Ba2CrHfO6 in No. 139 by ML-r2SCAN+U -> maximum sphere-projected spin moment 1.7 μ_B